Properties predicted by machine learning for materials that may not exist:

ML-r²SCAN run on rhombohedral SnGa4O7 (R3m, No. 160) finished: estimated bandgap = 3.2 eV